Estimates, from a fitted model

Columns: ML-estimated mean atomic volume [Å³]; ML-estimated coefficient of linear thermal expansion [ppm/K]
PrCr$_4$P$_{12}$, 14.89 9.5
RuGe$_2$, 15.29 10.5
Ce$_2$LaO$_2$, 22.9 13.0
SrLiFeF$_6$, 13.29 15.3
Ho$_6$FeZn$_2$ (P$\bar{6}$2m, No. 189), 24.8 13.2
GaH$_{11}$F$_5$CsCl$_3$, 14.73 34.5
H₂I₂MnO₇, 13.13 22.5
RbSn$_{0.8}$Ga$_{0.2}$, 40.5 35.0
Co$_2$SeO$_3$Cl$_2$, 16.52 18.5
PH$_4$TiO$_2$, 10.97 18.6
Zn$_3$PS$_4$Br, 21.8 13.7
Tl$_2$Pd$_3$S$_6$O$_{18}$, 14.98 19.4
AlZnInTe$_4$, 31.6 9.2
Ca7SmO12, 13.92 12.9
EuMn13, 13.96 17.2
AuF0.02Pd1.98, 15.41 12.8
Te7SbH4, 25.6 23.3
Cs$_3$CuCl$_5$, 34.1 32.5
BaSn2Te5, 35.9 17.1
Mn2TiSe6, 21.6 14.6
C$_{12}$H$_6$I$_2$O, 13.24 29.6
Ba$_5$EuAg$_4$As$_8$Sn$_2$, 27.4 15.5
KCrP2O7 (P21/c), 12.81 12.8
Ba3Al2Mg2F16, 13.27 18.6